Surrogate-model predictions

According to ML-estimated HSE06, N at an interstitial site and C on the S sublattice side by side in zinc-blende ZnS (F-43m) has an association energy for C_S(0) + N_i(0) → C_S–N_i(0) of 2.41 eV. At the surrogate HSE06 level, Li on Si's site next to Sn on Si's site in α-quartz SiO2 shows a complex binding energy for total charge -3 of 0.39 eV. According to estimated HSE06, the first-neighbour pair formed by Zr on the In sublattice and Ni at an interstitial site in bixbyite In2O3 has a binding energy of the pair in charge state +2 of -0.45 eV. At the ML-estimated HSE06 level, a complex of Mg substituting for Al and an extra, interstitial F atom in alpha-Al2O3 (R-3c) shows a pair binding energy at total charge -1 of 0.5 eV. According to ML-HSE06, O on N's site next to interstitial Mn in c-BN has a pair binding energy for a Fermi level at mid-gap of -0.48 eV. At the ML-HSE06 level, In at a site normally held by Ga next to Zn on the Ga sublattice in β-Ga2O3 (C2/m) shows a binding energy (positive if they attract) (Fermi level at the conduction band's bottom) of 0.02 eV. At the ML-HSE06 level, substitutional Sc on the Ge site next to Na occupying one Ge site in rutile GeO2 (remark: shallow levels aren't counted) shows a depth of the -1/-2 level below the CBM of 2.36 eV. At the ML-r2SCAN level, Br_O with a neighbouring V_O in charge state +1 in rutile TiO2 shows an activation energy for migration of 2.49 eV. According to estimated r2SCAN, the +1 state of vacancy-mediated I_O (V_O partner) in La2O3 (hexagonal) has a kinetic barrier to long-range diffusion of 2.88 eV. According to ML-HSE06, Ge on the Mg sublattice as a nearest neighbour of Cd at a site normally held by Mg in rock-salt MgO has a binding energy (positive if they attract) (Fermi level at the valence band's top) of -0.75 eV. At the surrogate r2SCAN level, C migration by the interstitial mechanism in Si2N2O (Cmc21) (orthorhombic, charge 0) shows a migration barrier of 1.93 eV. At the surrogate HSE06 level, B on Hf's site next to Nb on Hf's site in monoclinic HfO2 shows a binding energy of the pair in charge state -2 of 0.09 eV.